| crystal | symmetry | case | theory | remark | result |
|---|---|---|---|---|---|
| Na2Ca2SiTe | Pmc21 | - | ML-G0W0 with spin-orbit coupling | - | estimated electronic band gap 1.07 eV |
| interface between Mo(110) and NiSi2(111) | - | - | ML-r²SCAN+rVV10 | this method failed a lab check | interfacial cleavage energy 3.90 J/m² |
| SnAl3Li3Br2F9 | R3m | - | ML-r2SCAN | - | estimated electronic band gap 1.07 eV |
| AgY2Hf | P4mm | - | ML-r2SCAN | - | unscreened plasma frequency 2.88 eV |
| Sn(100)–monolayer GeS interface | - | - | ML-r²SCAN+rVV10 | - | unrelaxed separation energy per unit area 0.47 J/m² |
| In6Rb2As4Se | Fmm2 | - | ML-r²SCAN+rVV10 | - | heat of formation -0.51 eV per atom |
| monolayer MoS2 on Zn(0001) | - | - | ML-r²SCAN+rVV10 with HSE06 band edges | this method failed a lab check | Schottky barrier Φn 0.37 eV |
| NbSe2–monolayer WSe2 interface | - | - | ML-r²SCAN+rVV10 | - | unrelaxed separation energy per unit area 0.32 J/m² |
| TiPd9 | C2/m | - | ML-r2SCAN | - | estimated electronic band gap 0.00 eV |
| Si16.3Al14.7Sc8.7O45.2N15.1 glass | - | - | an ML model of a learned potential | - | mass density (ρ) 2.97 g cm⁻³ |
| C10H12N2O | P-1 | - | ML-r2SCAN | - | effective mass of holes 7.5 mₑ |
| Sb | R-3m | dilute-limit S incorporation | ML-r²SCAN+rVV10 | - | solution energy relative to the elemental solute 0.23 eV |
| LaB6 on F-terminated diamond(001) | - | - | ML-r²SCAN with HSE06 band edges | this method failed a lab check | Schottky barrier Φn 0.70 eV |
| AlSr2GeP(111) | P2_1/m | - | ML-RPBE | - | ΔE_H (RPBE) -0.26 eV |
| TaCu5 | Cm | - | ML-r2SCAN | - | estimated electronic band gap 0.00 eV |
| Ni3BrF5 | Cmmm | - | ML-r²SCAN+U | - | effective mass of holes 2.37 mₑ |
| Y3ZrIr4 | P4/mmm | - | ML-r2SCAN | - | heat of formation -0.88 eV per atom |
| Be13Zn4Se2S14 | P-4n2 | - | ML-r²SCANh | - | heat of formation -1.12 eV per atom |
| C4H4O2 | P-1 | neutral v_H, H-rich chemical potentials | ML-r2SCAN | - | formation energy 1.98 eV |
| 3C-SiC(001) covered by YIn3 | - | - | ML-r²SCAN with HSE06 band edges | this method failed a lab check | Schottky barrier Φn 0.39 eV |
| Ba2Sr2GeTe2 | I212121 | - | ML-HSE06 | - | estimated electronic band gap 1.10 eV |
| interface between Au(001) and LiGaO2(010) | - | - | ML-r²SCAN+rVV10 | this method failed a lab check | interfacial cleavage energy 0.96 J/m² |
| P63/mmc Re(0001) on F-43m BeTe(110) | - | - | ML-r²SCAN+rVV10 | this method failed a lab check | work of separation (WoS) 1.74 J/m² |
| amorphous SiO1.71N0.19 gate dielectric on InSb | - | - | ML-r²SCAN with hybrid band edges | a learned potential made the glass; this method failed a lab check | conduction-band offset ΔEc (Si1O1.71N0.19 minus InSb) 4.71 eV |